# Surrogate-model predictions for materials that may not exist

formula & symmetry & system & functional & remark & result \\
\hline
Cs2SnSb2 & Ibam, #72 & - & ML-r2SCAN+rVV10 & - & mean electron mass 1.1 electron masses \\
monolayer SnS on PdTe2 & - & - & ML-r2SCAN+rVV10 & - & unrelaxed work of separation 0.4 J/m² \\
LaCo4Cu & P-6m2 & Co migration by the interstitial mechanism, path: the easiest & ML-r2SCAN on a learned potential's paths & - & migration barrier 0.5 eV \\
Ca2CdSiF2 & P63/mmc, #194 & - & ML-r2SCAN meta-GGA & - & electronic permittivity 8 \\
(110)-oriented Be4SeO7 surface & F-43m, #216 & - & ML-RPBE & - & adsorption energy of C by RPBE 4.2 eV \\
(001)-oriented Hf11N12 surface & P-1, #2 & - & ML-r2SCAN+rVV10 & - & work function 2.3 eV \\
LaRhPdSb & P-3m1 & - & ML-r2SCAN meta-GGA & - & shear modulus 30 GPa \\
a-Al2O3 covered by crystalline Au3Cu, interfacial oxygen 4.5 nm⁻² & - & - & ML-r2SCAN meta-GGA & a learned potential made the glass; this method failed a lab check & effective work function 6.4 eV \\
Ca2SnC6O6N6 & R-3, #148 & - & ML-r2SCAN meta-GGA & - & hole mass 10 m_e \\
(011)-oriented C10H18N2O2 surface & P-1, #2 & from the bulk band edges & ML-HSE06 hybrid DFT & - & ionization potential 6.2 eV \\
(10-12)-oriented Hf10ZnAl3 surface & P63/mmc, #194 & - & ML-r2SCAN meta-GGA & - & surface energy 2.0 J/m² \\
Zn2P & P-62m & (11-21) surface & ML-r2SCAN meta-GGA & - & surface energy 0.4 J/m² \\
ErZnIn & P63/mmc, #194 & neutral Er vacancy, Er-rich & ML-r2SCAN meta-GGA & - & defect formation energy 2.6 eV \\
W3Al & Cm, #8 & - & ML-r2SCAN meta-GGA & - & shear modulus 134 GPa \\
Os (0001) on fluorite-type PbF2 (111) & - & - & ML-r2SCAN+rVV10 with HSE06 band edges & - & electron barrier 2.6 eV \\
amorphous Hf62Co26W12 oxide & - & - & ML-r2SCAN+rVV10 & a learned potential made the glass & density 8.2 g/cm³ \\
Nb3SCl7 & P3m1, #156 & - & ML-r2SCAN+rVV10 & - & mean electron mass 4 electron masses \\
Sm5BWO13 & P63, #173 & - & ML-r2SCAN meta-GGA & - & energy of formation -3.3 eV per atom \\
RbGaO2 & I-42d, #122 & - & ML-r2SCAN meta-GGA & - & shear modulus 30 GPa \\
Sr3GaN3 & P63/m & - & ML-r2SCAN+rVV10 & - & estimated band gap 0.8 eV \\
MgGeO3 (11-1) grown on TiNiSn (100) & - & - & ML-r2SCAN+rVV10 with HSE06 band edges & - & valence offset (film less substrate) -3.5 eV \\
barium zirconium selenide & Pnma, #62 & substitutional F impurity at the Se site & ML-HSE06 hybrid DFT & further charges may be stable & transition level above valence band (+1/0) 1.0 eV \\
Bi2Ni3TiO8 & P-1, #2 & - & ML-r2SCAN meta-GGA & - & hole mass 3 m_e \\
MgZn2BeO4 & Pmn21 & - & ML-r2SCAN meta-GGA & - & electronic permittivity by r2SCAN 3.5 \\
Rb2NaNbS4 & P-1 & - & ML-HSE06 hybrid DFT & - & estimated band gap 3.2 eV \\
LaYCu2Ga2 & P-3m1, #164 & La–Y antisite pair, charge: 0 & ML-r2SCAN meta-GGA & - & energy to exchange two nearby atoms 0.2 eV \\
B30N19H27Si24 glass (2.616 g/cc) & - & - & ML-r2SCAN+rVV10 & a learned potential made the glass & Young's modulus 215 GPa \\
(111)-oriented Ba6TiO8 surface & Fm-3m, #225 & from the bulk band edges & ML-r2SCAN meta-GGA & - & ionization potential 2.1 eV \\
Zn2VC3 & C2/m, #12 & - & ML-r2SCAN+U & - & shear modulus 75 GPa \\
amorphous Se53Ge26B21 oxide & - & - & ML-r2SCAN meta-GGA & a learned potential made the glass & static dielectric constant 7.4 \\
Hg3AsS4Br in bilayer form & - & - & ML-r2SCAN+rVV10 & this method failed a lab check & work of separation 0.39 J/m² \\
Ga (010) on zircon-type HfSiO4 (100) & - & - & ML-r2SCAN+rVV10 with HSE06 band edges & - & electron barrier 2.5 eV \\